Output of a DFT surrogate for real and hypothetical materials (not calculations)

compound	theory	remark	result
monolayer ZrNCl contacted by Co(10-10)	ML-r²SCAN+rVV10	-	unrelaxed work of separation W_sep 0.44 J m-2
crystalline RuW gate on a-ZrO2	ML-DFT (r2SCAN)	a learned potential made the glass	unrelaxed work of separation 2.91 J m-2